Estimated by a model fitted to DFT

Pm-3m NdCd(100) on P4/mmm CoPt(100) by estimated r2SCAN+rVV10 => ideal work of separation (W_sep) 4.39 J m-2
iron (110) on a V-terminated A15-structured trivanadium silicide (111) substrate by estimated r2SCAN+rVV10 (remark: this method has passed no lab check, and failed one on pairs that react) => separation work 4.95 J m-2